# Surrogate-model predictions for materials that may not exist

amorphous P59Ta33W8 oxide
functional: ML-r²SCAN+rVV10
remark: a learned potential made the glass
E_form: -2.52 eV atom⁻¹